Machine-learning estimates, not calculations

compound & functional & remark & result \\
\hline
HfO$_{2}$(001) (baddeleyite structure)/Pt$_{3}$Sn(111) interface & surrogate r2SCAN+rVV10 & this method failed a lab check: a work of adhesion's change between two substrates & work of interfacial separation per unit area 1.11 J/m2 \\
cubic PtAl(110)/trigonal La$_{2}$O$_{3}$(01$\bar{1}$1) junction & surrogate r2SCAN+rVV10 & this method failed a lab check: work of separation & interface separation energy 1.62 J/m2 \\
ZnO(10$\bar{1}$0) (wurtzite structure)/Sc(0001) interface & surrogate r2SCAN+rVV10 & this method failed a lab check: a work of adhesion's change between two substrates & work of interfacial separation per unit area 2.68 J/m2 \\
cubic LaZn(100)/cubic BaF$_{2}$(111) junction & surrogate r2SCAN+rVV10 & this method failed a lab check: work of separation & interface separation energy 0.77 J/m2 \\